crystal & space group & functional & remark & result \\
\hline
Tl$_{8}$V$_{4}$Cl$_{3}$O$_{12}$F & P2$_{1}$ & ML-r²SCAN+rVV10 & - & m$_{e}$* 8.1 m_e \\
YFe2CoBP & P1 & ML-r2SCAN meta-GGA & - & bulk modulus K 153 GPa \\
BiBr5 & Cc & ML-r²SCAN+rVV10 & - & bulk modulus K 10.5 GPa \\
GaAs–GaP$_{0.125}$As$_{0.875}$ heterointerface, (110) orientation, at the in-plane lattice constant of Zn$_{0.5}$Mg$_{0.5}$S & - & ML-HSE06+SOC & this method failed a lab check & conduction band offset ΔE$_{c}$ (positive if lower in GaAs) 0.06 eV \\